Within ML-hybrid DFT (HSE06), tetragonal ordered Sn0.25Ge0.5Si0.25 [I-42d] is found to have an electronic zero-frequency reflectivity R(0) of 0.352.
MgPtF6 [R-3] was studied in ML-DFT (r2SCAN), where its electronic zero-frequency reflectivity R(0) equals 0.0531.
KPdBrO5 [R3c] was studied in ML-DFT (r2SCAN), where its electronic zero-frequency reflectivity R(0) equals 0.100.
cubic zirconium pyrophosphate [Pa-3] was studied in ML-DFT (r2SCAN), where its electronic zero-frequency reflectivity R(0) equals 0.0607.
stillwellite-type calcium borophosphate was studied in ML-hybrid DFT (HSE06), where its electronic zero-frequency reflectivity R(0) equals 0.0578.
Within ML-hybrid DFT (HSE06), trigonal sodium hexafluorozirconate [P321] is found to have an electronic zero-frequency reflectivity R(0) of 0.0312.
Within ML-DFT (r2SCAN), orthorhombic BaS6N8 [Imm2] is found to have an electronic zero-frequency reflectivity R(0) of 0.094.
Within ML-hybrid DFT (HSE06), tetragonal SnZn2Te4 [I-42m] is found to have an electronic zero-frequency reflectivity R(0) of 0.244.